Formula	Symmetry	Theory	Bulk modulus [GPa]
YBi2NpO8	Cmmm	ML-r²SCAN+rVV10	127
YAl2Ga2BiO9	P1	ML-r²SCAN	199
Sc6Ti2Al8Zn9Cu6	C2/m	ML-r²SCAN	105
CdCr2Te2	P-4m2	ML-r²SCAN+rVV10	44.2
PaCu2Ga	P63/mmc	ML-r²SCAN	125
Sr2CdWO6	P321	ML-r²SCAN	121
Zn2B2Te5	C2	ML-r²SCAN+rVV10	45.8
Bi6Pb5O12	P-1	ML-r²SCAN+U+rVV10	29.3
Sc3MgC	C2/m	ML-r²SCAN	68
CH3InH3AsO2·H2O	P21	ML-r²SCAN+rVV10	15.2
La2Ge2Te	R-3m	ML-GGA-PBEsol	65
SiSn4Mo3Rh4	Immm	ML-r²SCAN	174
Hf2V2C3	C2/m	ML-r²SCAN	216
Ba2AlO3Br	P21/c	ML-r²SCAN	52
Ru2PdAl3	Cmmm	ML-r²SCAN	206
TiV5Mn6	Cmmm	ML-r²SCAN	85